## ordered Cd0.5Zn0.5Se [Pmn21], dysprosium substitutional on cadmium
ML-DD-RSH-CAM results
remark: further charges may be stable; 4f levels left out
trap level Et − Ev (+/0): 2.33 eV

## La2GaN3 [C2/c], silicon substitutional on gallium
ML-HSE06 results
remark: further charges may be stable
trap level Et − Ev (+/0): 2.65 eV

## Ag2ScSbO5 [P-1], oxygen vacancy
ML-DD-RSH-CAM results
remark: further charges may be stable
trap level Et − Ev (+/0): 1.94 eV

## ordered ZnGeSb0.5P1.5 [C2], antisite zinc on the phosphorus sublattice
ML-DD-RSH-CAM results
remark: further charges may be stable
trap level Et − Ev (+/0): 0.44 eV

## Mg3(VO4)2 [P21/c], chlorine substitutional on oxygen
ML-r2SCAN with HSE06 band edges results
remark: further charges may be stable
trap level Et − Ev (+/0): 3.02 eV

## beta-strontium imide, lanthanum substitutional on strontium
ML-r2SCAN with HSE06 band edges results
remark: further charges may be stable
trap level Et − Ev (+/0): 3.16 eV

## LiBeN [P21/c], gallium substitutional on beryllium
ML-HSE06 results
remark: further charges may be stable
trap level Et − Ev (+/0): 2.77 eV

## KZn5Cd5As2P13 [R-3m], antisite phosphorus on the zinc sublattice
ML-r2SCAN+rVV10 with HSE06 band edges results
remark: further charges may be stable
trap level Et − Ev (+/0): 0.80 eV

## Al4SnO7 [Pmn21], antimony substitutional on tin
ML-DD-RSH-CAM results
remark: further charges may be stable
trap level Et − Ev (+/0): 4.04 eV

## silver aluminum oxide [R-3m], chlorine substitutional on oxygen
ML-DD-RSH-CAM results
remark: further charges may be stable
trap level Et − Ev (+/0): 3.45 eV

## MgTe2O5 [Pbcn], gallium substitutional on magnesium
ML-r2SCAN with HSE06 band edges results
remark: further charges may be stable
trap level Et − Ev (+/0): 2.51 eV

## Mg2HgBaTe4 [I-42m], lanthanum substitutional on mercury
ML-DD-RSH-CAM results
remark: further charges may be stable
trap level Et − Ev (+/0): 2.04 eV

## CaTa2N4 [Cmcm], Ca on Ta's site
ML-r2SCAN with HSE06 band edges results
remark: further charges may be stable
trap level Et − Ev (+/0): 0.12 eV

## distrontium divanadate [C2/m], manganese substitutional on strontium
ML-r2SCAN with HSE06 band edges results
remark: further charges may be stable
trap level Et − Ev (+/0): 2.31 eV

## BaSbO2Cl [Cmcm], molybdenum substitutional on antimony
ML-HSE06 results
remark: further charges may be stable
trap level Et − Ev (+/0): 1.67 eV

## ordered CdSe0.2S0.8 [R3m], calcium substitutional on cadmium
ML-r2SCAN+rVV10 with HSE06 band edges results
remark: further charges may be stable
trap level Et − Ev (+/0): 0.01 eV

## C6H14N2O2Si [P-1], nitrogen vacancy
ML-DD-RSH-CAM results
remark: further charges may be stable
trap level Et − Ev (+/0): 2.93 eV

## ErGe3Sb6PSe16 [I-42d], antisite antimony on the germanium sublattice
ML-HSE06 results
remark: further charges may be stable; 4f levels left out
trap level Et − Ev (+/0): 1.15 eV

## calcium monoaluminate [P21/m], fluorine substitutional on oxygen
ML-HSE06 results
remark: further charges may be stable
trap level Et − Ev (+/0): 6.24 eV

## Cd4Hf3O10 [I4/mmm], oxygen vacancy
ML-DD-RSH-CAM results
remark: further charges may be stable
trap level Et − Ev (+/0): 3.91 eV

## K3Ag3Sb2 [R-3m], strontium substitutional on silver
ML-r2SCAN+rVV10 with HSE06 band edges results
remark: further charges may be stable
trap level Et − Ev (+/0): 1.37 eV

## monoclinic indium orthoniobate, tungsten substitutional on niobium
ML-DD-RSH-CAM results
remark: further charges may be stable
trap level Et − Ev (+/0): 4.36 eV

## SrMoN3 [P1], sulfur substitutional on nitrogen
ML-r2SCAN with HSE06 band edges results
remark: further charges may be stable
trap level Et − Ev (+/0): 1.24 eV

## LiCa2NS [P4/mmm], native sulfur interstitial
ML-r2SCAN with HSE06 band edges results
remark: further charges may be stable
trap level Et − Ev (+/0): 0.40 eV